Surrogate-model predictions

1. Li₂Te (110) (Fm3̄m) on an YAlO₃ (001) (Pnma) substrate: ML-predicted r2SCAN+rVV10 work of separation (WoS) 0.8 J/m^2
2. W₅Si₃ (101) (I4/mcm) on a ScPd₃ (111) (Pm3̄m) substrate: ML-predicted r2SCAN+rVV10 work of separation (WoS) 3.78 J/m^2
3. Pbcn Rh2O3(100) on P63mc GaN(11-20): ML-predicted r2SCAN+rVV10 work of separation (WoS) 3.22 J/m^2
4. AgInS₂ (110) (I4̄2d) on an InGaP₂ (112) (P4̄m2) [zincblende (110)] substrate: ML-predicted r2SCAN+rVV10 work of separation (WoS) 1.45 J/m^2
5. MoSi-ended A15-structured Mo₃Si (001) covered by Cr (110): ML-predicted r2SCAN+rVV10 (remark: this method has passed no lab check, and failed one on pairs that react) interfacial cleavage energy 4.57 J/m^2
6. W5Si3-structured Mo₅Si₃ (101) covered by Zn (0001): ML-predicted r2SCAN+rVV10 (remark: this method has passed no lab check, and failed one on pairs that react) interfacial cleavage energy 2.76 J/m^2
7. Fm-3m Th(111) on P63mc MgTe(10-10): ML-predicted r2SCAN+rVV10 (remark: this method failed a lab check: work of separation) work of separation (WoS) 1.04 J/m^2
8. I-4 Ni3P(110) on Pm-3m TiRu(100): ML-predicted r2SCAN+rVV10 work of separation (WoS) 4.55 J/m^2